Machine-learning estimates for possibly hypothetical materials

* Ca3Ir2Sn4 (space group C2/m): ML-r2SCAN estimated band gap 0.00 eV
* triclinic Ag2CuSO4 (space group No. 2): ML-r2SCAN+rVV10 estimated band gap 0.64 eV